Surrogate-model predictions

At the ML-estimated DFT-HSE06 level, a complex of C-site N and Si-site Sb in 3C-silicon carbide shows an Eb (positive = bound) for (N_C-Sb_Si)⁰ formed from N_C⁺ + Sb_Si⁺ + 2 e⁻ of 0.34 eV.
At the ML-estimated DFT-HSE06 level, a complex of Cr in an interstitial position and K in an interstitial position in silicon-I shows an Eb (positive = bound) for (Cr_i-K_i)²⁺ formed from Cr_i⁺ + K_i⁺ of -0.14 eV.
According to ML-estimated DFT-HSE06, Cr_i diffusion in corundum alumina (space group R-3c, #167) (doubly positive) has a migration barrier of 3.56 eV.
According to surrogate DFT-HSE06, Mo on Ga's site next to N on O's site in β-Ga2O3 (space group C2/m) (remark: shallow levels aren't counted) has a charge-state transition level (0/-) referenced to the VBM of 3.9 eV.
According to surrogate DFT-HSE06, Be migration by the interstitial mechanism in C (space group Fd-3m) (diamond-cubic, charge +2) has a migration barrier of 1.29 eV.
According to ML-predicted DFT-HSE06, a complex of Be in an interstitial position and interstitial O in monoclinic zirconia (space group P21/c, #14) has an Eb (positive = bound) for Fermi level at the host's own trapped hole's level of -1.12 eV.
According to ML-predicted DFT-HSE06, a complex of N-site Cl and Ga-site Y in hexagonal gallium nitride (remark: shallow levels aren't counted) has a charge-state transition level (2+/0) referenced to the VBM of 3.04 eV.
At the ML-predicted DFT-HSE06 level, a complex of K in an interstitial position and interstitial O in quartz (silica) (space group P3221, #154) (remark: shallow levels aren't counted) shows a charge-state transition level (0/-) referenced to the VBM of 3.25 eV.